{"compound": "ZnInAlS4", "space_group": "Imma", "method": "ML-r2SCAN+rVV10", "hole mass [m_e]": 0.85}
{"compound": "a-Ge₀.₁₉As₀.₆₃Te₀.₁₈", "method": "ML-r2SCAN with HSE06's shift", "remark": "a learned potential made the glass; this method failed a lab check", "predicted Tauc gap [eV]": 0.65}